Rough figures, taken from calculations and perturbed at random

Q: What does approximate r2SCAN give for the Pd interstitial carrying total charge 0 in GaN (P63mc) (wurtzite)?
A: The kinetic barrier to long-range diffusion (within the (0 0 1) plane) is 0.63 eV.

Task: estimate the approximate r2SCAN result for Cl migration by the vacancy mechanism in ZnTe (F-43m) (zinc-blende, on Te's site, paired with a vacancy of Te, charge +1).
Answer: kinetic barrier to long-range diffusion (in all three dimensions) 1.57 eV